Output of a DFT surrogate for materials that may not exist (not first-principles results)

| Formula | Space group | Functional | B0 [GPa] |
|---|---|---|---|
| Hf3Si | I-4 | ML-r²SCAN | 132 |
| trigonal PrAl8Cr4Cd3 | P-3m1 | ML-r²SCAN | 82 |
| orthorhombic CaCr2O6 | Cmcm | ML-r²SCAN+U | 56 |
| cubic Co23Si6 | Fm-3m | ML-r²SCAN | 216 |
| monoclinic Sb2P2PtO6F8 | C2 | ML-r²SCAN+rVV10 | 24.9 |
| rhombohedral NaAcTe2 | R-3m | ML-r²SCAN+rVV10 | 28.9 |
| tetragonal Hf4Ta2Ti10Ga | P-42m | ML-r²SCAN | 117 |
| tetragonal Ti2FeIr | P4/mmm | ML-r²SCAN | 186 |
| Y4Cr3Au | I41/amd | ML-r²SCAN | 62 |
| monoclinic Ca3Pt3Ga8 | C2/m | ML-r²SCAN | 88 |
| tetragonal Ba6Bi4O | P4/mnc | ML-r²SCAN+rVV10 | 29.8 |
| orthorhombic Rb2CuCrS4 | Fddd | ML-r²SCAN+rVV10 | 23.6 |
| tetragonal Fe2MoGa | P4/mmm | ML-r²SCAN | 165 |
| monoclinic RaF2 | C2/m | ML-r²SCAN | 49.8 |
| orthorhombic Sr3LiYMg2Ru | Imm2 | ML-GGA-PBEsol | 24.7 |
| tetragonal Ti9CuAg2S18 | I41md | ML-r²SCAN | 73 |
| orthorhombic Ca2CuBi3 | Pmm2 | ML-r²SCAN+rVV10 | 42.6 |
| tetragonal Sr3Sc2In2Te9Se9 | I4/m | ML-r²SCAN+rVV10 | 35.4 |
| tetragonal Fe6Si3B3W5 | I4/mcm | ML-GGA-PBEsol | 287 |
| triclinic Ca5Sn3S11 | P-1 | ML-r²SCAN+rVV10 | 39.5 |
| orthorhombic NbVTe4 | Pmmn | ML-r²SCAN+rVV10 | 33.0 |
| cubic PrLa3 | Pm-3m | ML-r²SCAN | 24.4 |
| cubic HfRhPtIn | Pm-3m | ML-r²SCAN | 186 |
| rhombohedral LiSr4CeCd4As7 | R3m | ML-r²SCAN | 51.3 |